Rough figures, taken from calculations and perturbed at random.

Modelling V_Be-mediated Mg_Be diffusion in wurtzite BeO (charge state -2) with approximate r2SCAN, one finds that the upper-bound migration barrier for 3D percolation is 1.89 eV.
With approximate r2SCAN, the upper-bound migration barrier for 3D percolation for interstitial vanadium diffusion in zircon-type HfSiO4 (charge state +2, unpaired electrons: 3) is 2.89 eV.
Result for V_Ni-mediated W_Ni diffusion in orthorhombic NiSi, approximate r2SCAN level, upper-bound migration barrier for 3D percolation: about 2.8 eV.
The approximate r2SCAN value of the upper limit of the migration energy within the (1 0 0) plane for Ni migration by the interstitial mechanism in Si2N2O (Cmc21, orthorhombic, charge 0) is 2.1 eV.
Approximate r2SCAN | interstitial gallium diffusion in orthorhombic YF3 (charge state +1) | upper-bound migration barrier for 3D percolation | about 1.26 eV
Next is interstitial nickel diffusion in wurtzite GaN (charge state +2, unpaired electrons: 2), where approximate r2SCAN puts the upper-bound migration barrier for 3D percolation at 1.85 eV.
The approximate r2SCAN upper-bound migration barrier for 3D percolation for Sn migration by the interstitial mechanism in SiO2 (P3221, α-quartz, charge +2) (remark: The lowest form's or the saddle's largest moves, in the smaller cell and then in HSE06, add up to over 0.8 Å, so HSE06's value is less sure) is 1.60 eV.
The approximate r2SCAN data give the upper-bound migration barrier for 3D percolation for interstitial iron diffusion in orthorhombic YF3 (charge state 0, unpaired electrons: 2) (remark: The lowest form's or the saddle's largest moves, in the smaller cell and then in HSE06, add up to over 0.8 Å, so HSE06's value is less sure) as about 0.7 eV.
What does approximate r2SCAN give for the upper-bound migration barrier for 3D percolation of V_O-mediated Cl_O diffusion in α-quartz GeO2 (charge state +3) (remark: The guest and the vacancy have formal charges of one sign, so they may repel, and be kept together only by the definition)? about 2.65 eV.
With the approximate r2SCAN functional, the upper-bound migration barrier for 3D percolation for interstitial hafnium diffusion in θ-Al2O3 (charge state +4) (remark: The lowest form distorts the whole of the smaller supercell, so paths through it had only the larger one's lighter search; In r2SCAN a form with the displaced host atom further from the guest, or the host further rearranged, lies up to 0.3 eV below the lowest compact form) works out to about 3.31 eV.
With exchange and correlation described by approximate r2SCAN, the upper-bound migration barrier for 3D percolation for interstitial nickel diffusion in rhombohedral YOF (charge state +2, unpaired electrons: 2) (remark: In r2SCAN the search met a form with two or more host atoms on other elements' sites, 2.5 eV under the path's top) is 3.52 eV.
